# Predictions of a model fitted to DFT for real and hypothetical materials

Within ML-r²SCAN, GaBaGe in No. 194 is found to have a room-temperature resistivity of 119 μΩ-cm. Hg₂Te₅PdPt in No. 174 was studied in ML-GGA-PBEsol, where its room-temperature resistivity equals 61 μΩ-cm. Tl₂Ni₃S₂ in No. 166 was studied in ML-r²SCAN, where its room-temperature resistivity equals 50 μΩ-cm. RhHg₁₆ZnHf₆ in No. 8 was studied in ML-GGA-PBEsol, where its room-temperature resistivity equals 72 μΩ-cm.